Calculated results with some random noise added

[approximate HSE06] α-Al2O3, Y replacing an Al atom next to Zn at an Al site: transition level above valence band (+2/+1) = 0.37 eV
[approximate HSE06] monoclinic HfO2, single Si atom replacing Hf in the first coordination shell of the Ta-on-Hf substitution (remark: some electrons of Si_Hf–Ta_Hf(-2) may be the host's own): E(-1/-2) − E_VBM = 4.36 eV
[approximate HSE06] β-Si3N4, N vacancy paired with C on the N sublattice at nearest-neighbour distance: 0/-1 level relative to the VBM = 3.13 eV
[approximate HSE06] HfZrO4 (Pc), first-neighbour pair formed by the Si_Hf substitutional defect and a vacancy left by a missing Hf atom, an ordered alloy (remark: Si_Hf–v_Hf(+1) can rearrange into a lower defect; the host may rearrange around Si_Hf–v_Hf(+1); a lower state of Si_Hf–v_Hf(+1) may be missing; the host may rearrange around Si_Hf–v_Hf(0)): E(+1/0) − E_VBM = 0.89 eV